{"formula": "TiRu3Se8", "sg": "Immm", "xc": "ML-DFT-r2SCAN", "mean linear thermal expansion at 300 K [ppm/K]": 8.3}
{"formula": "Sr2CaLaSe4", "sg": "P2/m", "xc": "ML-DFT-HSE06", "predicted band gap [eV]": 0.00}
{"formula": "Sr(TeO3)2·H2O", "sg": "P21/c", "case": "(001) surface", "xc": "ML-DFT-r2SCAN", "ionization potential [eV]": 6.40}
{"formula": "amorphous SiAlMgOx (Si:Al:Mg = 74:21:5)", "xc": "ML-r2SCAN+rVV10", "remark": "a learned potential made the glass", "Young's modulus [GPa]": 75}
{"formula": "Ti2Zn3", "sg": "Cmcm", "xc": "ML-DFT-r2SCAN", "predicted band gap [eV]": 0.00}
{"formula": "CaMg3SiSb4", "sg": "I41/a", "case": "H_i center, under the most favorable growth conditions for the defect", "xc": "ML-r2SCAN with HSE06 band edges", "remark": "further charges may be stable", "formation energy with Fermi level in mid gap [eV]": 1.31}
{"formula": "BaAgScSeS2", "sg": "P-3m1", "xc": "ML-DFT-r2SCAN", "hole mass [m_e]": 0.70}
{"formula": "amorphous SiO2/HfO2 gate stack with 3.6×10¹⁴ cations/cm² in its UO_x dipole layer", "xc": "ML-DFT-r2SCAN", "remark": "a learned potential made the glass; this method failed a lab check; the HfO2 is largely crystalline", "threshold shift [V]": -0.257}
{"formula": "Ba3Lu2UO9", "sg": "P-3m1", "xc": "ML-DFT-HSE06", "predicted band gap [eV]": 3.48}
{"formula": "Ti3SnS8", "sg": "P2", "case": "interstitial C", "xc": "an ML model of the study of a defect (r2SCAN, against HSE06's band edges)", "remark": "further charges may be stable", "defect's formation energy in mid-gap, under the growth that favours it [eV]": 1.18}
{"formula": "Zn2SeS", "sg": "P3m1", "xc": "ML-DFT-r2SCAN", "predicted band gap [eV]": 2.11}
{"formula": "vanadium nitride (100) contact to 1L-GaS", "xc": "ML-r2SCAN+rVV10", "unrelaxed work of separation [J/m²]": 0.49}